Machine-learning estimates, not calculations

Crystal  Space group  Case  Method  Remark  Result
alpha-aluminum(III) oxide  No. 167  O self-interstitial paired with I substituting for O  surrogate DFT-HSE06  -  binding energy of the complex (> 0 is attractive) for I_O⁺ + Oᵢ⁰ → (I_O–Oᵢ)⁺ 0.75 eV
β-Ga2O3  C2/m  Ge on Ga's site next to interstitial Cl  ML-estimated DFT-HSE06  -  binding energy of the complex (> 0 is attractive) for Ge_Ga⁺ + Clᵢ⁰ → (Ge_Ga–Clᵢ)⁺ -0.04 eV
diamond cubic elemental silicon  -  interstitial vanadium atom paired with Bi at a substitutional site  ML-predicted DFT-HSE06  -  binding energy of the complex (> 0 is attractive) for Bi_Si⁺ + vanadiumᵢ⁰ → (Bi_Si–vanadiumᵢ)⁺ 0.25 eV
zinc blende carborundum  -  Si monovacancy paired with Se substituting for Si  estimated DFT-HSE06  -  binding energy of the complex (> 0 is attractive) for Se_Si²⁺ + V_Si⁰ → (Se_Si–V_Si)²⁺ 0.39 eV
monoclinic hafnium(IV) oxide  -  Cd substituting for Hf paired with Al substituting for Hf  estimated DFT-HSE06  -  binding energy of the complex (> 0 is attractive) for Al_Hf⁻ + Cd_Hf⁰ → (Al_Hf–Cd_Hf)⁻ 1.22 eV
monoclinic zirconium(IV) oxide  -  O self-interstitial paired with Cu substituting for Zr  ML-DFT-HSE06  -  binding energy of the complex (> 0 is attractive) for Fermi level at the host's own trapped hole's level 0.76 eV
wurtzite aluminium nitride  -  Mo substituting for Al paired with As substituting for Al  ML-DFT-HSE06  shallow levels aren't counted  charge-state transition level (2+/+) under the CBM 3.04 eV
zinc-blende InP  F-43m  As on In's site next to N on P's site  ML-DFT-HSE06  -  binding energy of the complex (> 0 is attractive) for neutral pair from neutral constituents 0.62 eV
rhombohedral lanthanum aluminium oxide  -  Mg substituting for Al paired with Cu substituting for Al  surrogate DFT-HSE06  -  binding energy of the complex (> 0 is attractive) for E_F at the CBM -0.24 eV
A-type lanthanum sesquioxide  -  interstitial Li atom paired with an O antisite on the La site  surrogate DFT-HSE06  shallow levels aren't counted  charge-state transition level (2−/3−) referenced to the VBM 4.04 eV
α-quartz germanium(IV) oxide  -  S substituting for O paired with B substituting for Ge  ML-DFT-HSE06  -  binding energy of the complex (> 0 is attractive) for Fermi level at the host's own trapped hole's level 3.16 eV
hafnon (hafnium(IV) silicate)  -  Y substituting for Hf paired with Mo substituting for Hf  ML-estimated DFT-HSE06  shallow levels aren't counted  charge-state transition level (3−/4−) referenced to the VBM 7.06 eV
alpha-quartz silicon(IV) oxide  No. 154  Si self-interstitial paired with F substituting for O  surrogate DFT-HSE06  shallow levels aren't counted  charge-state transition level (−/2−) referenced to the VBM 7.56 eV
carbon (C)  No. 227  interstitial Na atom paired with B at a substitutional site  surrogate DFT-HSE06  -  binding energy of the complex (> 0 is attractive) for neutral pair from neutral constituents 6.55 eV
ordered Hf₀.₅Zr₀.₅O₂  No. 7  N substituting for O paired with As substituting for Zr, ordered alloy structure  surrogate DFT-HSE06  shallow levels aren't counted  charge-state transition level (2+/0) referenced to the VBM 1.82 eV